Estimates from a network trained on simulations for real and hypothetical materials (not simulated directly).

compound	symmetry	case	method	result
PtSiO	#14	temperature: 300	ML-r2SCAN+rVV10	mean κ_lat at 300 K with no phonon–isotope scattering (r2SCAN phonon BTE) 26.4 W/m·K
sodium perchlorate	#62	at 300 K	ML-r2SCAN+U	kL (no isotope scattering) 1.07 W/m·K